Learned estimates of DFT results for real and hypothetical materials.

Formula & Method & Remark & W_sep [J/m²] \\
\hline
Pnma GeSe(001) on P4/mbm RbAlF4(001) & ML-r2SCAN+rVV10 & this method failed a lab check & 0.15 \\